Values estimated by a neural network for real and hypothetical materials (not calculations).

* AuCu₃ on top of InP(001): ML-r2SCAN specific interfacial energy 0.8 J m-2
* ErAu on GaSb(001): ML-r2SCAN specific interfacial energy 0.0 J m-2
* Cr on top of Si(111), with segregated Sn: ML-r2SCAN specific interfacial energy 1.0 J m-2
* TaPd₂ on top of AlGaN₂(0001): ML-r2SCAN specific interfacial energy 1.6 J m-2
* Mg on c-BN(001): ML-r2SCAN specific interfacial energy 2.9 J m-2
* PtAl₂ on top of AlAs(001): ML-r2SCAN specific interfacial energy 1.1 J m-2
* PdCu on top of BeTe(001): ML-r2SCAN specific interfacial energy 0.5 J m-2
* VAu2 on CdSe(10-10): ML-r2SCAN specific interfacial energy 0.6 J m-2